Surrogate-model predictions

At the estimated DFT-HSE06 level, the Hf–La complex (HfBe–LaBe) in wurtzite BeO shows a binding energy (positive if they attract) (Hf_Be(0) + La_Be(0) → Hf_Be–La_Be(0)) of 1.72 eV. According to ML-estimated DFT-HSE06, the O–Re complex (ON–ReAl) in wurtzite AlN has a binding energy (positive if they attract) (O_N(0) + Re_Al(-1) → O_N–Re_Al(-1)) of 1.65 eV. At the estimated DFT-HSE06 level, Al on C's site next to Be on Si's site in 4H-SiC (space group P63mc) shows a binding energy (positive if they attract) (Al_C(0) + Be_Si(-2) → Al_C–Be_Si(-2)) of 1.15 eV. At the ML-estimated DFT-HSE06 level, the Al–In complex (AlHf–InHf) in ordered Hf0.5Zr0.5O2 (space group Pc, no. 7) (compositionally ordered alloy) shows a binding energy (positive if they attract) (Al_Hf(0) + In_Hf(0) → Al_Hf–In_Hf(0)) of 1.3 eV. According to surrogate DFT-HSE06, the Bi–K complex (Bi_Si–K_i) in c-Si has a binding energy (positive if they attract) (Fermi level at the conduction band's bottom) of 0.11 eV. According to estimated DFT-HSE06, the C–F complex (C_Zn–F_i) in wurtzite ZnO has a binding energy (positive if they attract) (between neutral defects) of 3.41 eV. According to estimated DFT-HSE06, the Zn–O complex (Zn_Ge–O_i) in diamond-cubic Ge has a binding energy (positive if they attract) (between neutral defects) of 0.21 eV. At the estimated DFT-HSE06 level, the S–K complex (S_As–K_i) in zinc-blende GaAs (space group F-43m, no. 216) shows a binding energy (positive if they attract) (between neutral defects) of 0.06 eV. At the surrogate DFT-HSE06 level, the Ba–Li complex (Ba_Zr–Li_i) in m-ZrO2 shows a binding energy (positive if they attract) (Fermi level at mid-gap) of 0.64 eV. According to surrogate DFT-HSE06, the Cl–Cl complex (ClO–ClO) in C-type Y2O3 has a binding energy (positive if they attract) (Cl_O(0) + Cl_O(+1) → Cl_O–Cl_O(+1)) of 0.36 eV. At the ML-estimated DFT-HSE06 level, the P–C complex (P_O–C_i) in hexagonal La2O3 (space group P-3m1, no. 164) shows a binding energy (positive if they attract) (Fermi level at the conduction band's bottom) of 0.29 eV. According to ML-estimated DFT-HSE06, the Mg–S complex (MgGe–SO) in quartz-type GeO2 has a binding energy (positive if they attract) (Mg_Ge(-1) + S_O(0) → Mg_Ge–S_O(-1)) of 1.46 eV. At the estimated DFT-HSE06 level, Y on Sn's site next to interstitial Mn in rutile SnO2 (space group P42/mnm) shows a binding energy (positive if they attract) (Fermi level at mid-gap) of 1.62 eV. At the ML-DFT-HSE06 level, Al on In's site next to K on In's site in bixbyite In2O3 (space group Ia-3) shows a binding energy (positive if they attract) (Al_In(0) + K_In(+1) → Al_In–K_In(+1)) of 0.94 eV. At the estimated DFT-HSE06 level, the Hf–Si complex (HfZn–SiZn) in zinc-blende ZnSe shows a binding energy (positive if they attract) (Hf_Zn(+1) + Si_Zn(0) → Hf_Zn–Si_Zn(+1)) of 0.47 eV. According to ML-predicted DFT-HSE06, the N–Sb complex (NO–SbMg) in rock-salt MgO has a binding energy (positive if they attract) (between neutral defects) of 4.37 eV. At the ML-predicted DFT-HSE06 level, the Li–P complex (LiZn–PTe) in zinc-blende ZnTe shows a binding energy (positive if they attract) (Li_Zn(-1) + P_Te(-1) + h⁺ → Li_Zn–P_Te(-1)) of -0.11 eV. At the surrogate DFT-HSE06 level, F on As's site next to interstitial O in cubic BAs (space group F-43m) shows a binding energy (positive if they attract) (Fermi level at mid-gap) of 1.55 eV. According to surrogate DFT-HSE06, the Cu–S complex (CuHf–SO) in monoclinic HfO2 has a binding energy (positive if they attract) (Cu_Hf(-1) + S_O(0) → Cu_Hf–S_O(-1)) of 2.82 eV. According to surrogate DFT-HSE06, F on O's site next to Ta on Si's site in HfSiO4 (space group I41/amd) has a binding energy (positive if they attract) (F_O(-1) + Ta_Si(+1) → F_O–Ta_Si(0)) of 1.6 eV. According to ML-DFT-HSE06, Al on W's site next to a vacancy of Se in 2H-WSe2 (space group P63/mmc) has a binding energy (positive if they attract) (between neutral defects) of 0.9 eV. According to ML-estimated DFT-HSE06, the Sn–vacancy complex (SnW–VW) in tungstenite (WS2) (space group P63/mmc, no. 194) has a binding energy (positive if they attract) (Sn_W(0) + v_W(0) → Sn_W–v_W(0)) of 0.96 eV. According to ML-predicted DFT-HSE06, the Ca–Sc complex (CaTi–ScTi) in tetragonal SrTiO3 has a binding energy (positive if they attract) (Ca_Ti(0) + Sc_Ti(-1) + h⁺ → Ca_Ti–Sc_Ti(0)) of 0.22 eV. According to surrogate DFT-HSE06, the O–Cu complex (O_C–Cu_i) in C (space group Fd-3m, no. 227) has a binding energy (positive if they attract) (between neutral defects) of 3.38 eV. At the estimated DFT-HSE06 level, the S–Fe complex (S_O–Fe_i) in alpha-quartz SiO2 (space group P3221, no. 154) shows a binding energy (positive if they attract) (S_O(0) + Fe_i(+1) → S_O–Fe_i(+1)) of 0.21 eV. At the ML-predicted DFT-HSE06 level, the Ta–vacancy complex (TaGa–VN) in wurtzite GaN (space group P63mc, no. 186) shows a binding energy (positive if they attract) (Fermi level at the conduction band's bottom) of 2.19 eV. At the ML-predicted DFT-HSE06 level, the Li–Cl complex (Li_Zn–Cl_i) in cubic ZnS shows a binding energy (positive if they attract) (Fermi level at mid-gap) of -0.1 eV. At the surrogate DFT-HSE06 level, the B–C complex (B_Si–C_i) in beta-Si3N4 shows a binding energy (positive if they attract) (Fermi level at mid-gap) of 1.68 eV. According to surrogate DFT-HSE06, the F–S complex (FO–SO) in theta-Al2O3 has a binding energy (positive if they attract) (between neutral defects) of 0.47 eV. At the ML-DFT-HSE06 level, C on P's site next to Ga on P's site in zinc-blende InP (space group F-43m) shows a binding energy (positive if they attract) (Fermi level at the conduction band's bottom) of -0.3 eV. According to ML-DFT-HSE06, Mg on Si's site next to interstitial Cu in zinc-blende SiGe (space group F-43m) (an ordered alloy) has a binding energy (positive if they attract) (between neutral defects) of 1.72 eV. At the surrogate DFT-HSE06 level, Se on As's site next to a vacancy of Al in zinc-blende AlAs (space group F-43m) shows a binding energy (positive if they attract) (Se_As(+1) + v_Al(-3) → Se_As–v_Al(-2)) of 1.7 eV.